Machine-learning estimates.

According to ML-r2SCAN, amorphous As87Ti9Sc4 oxide (remark: a learned potential made the glass) has a formation energy of -1.96 eV/atom.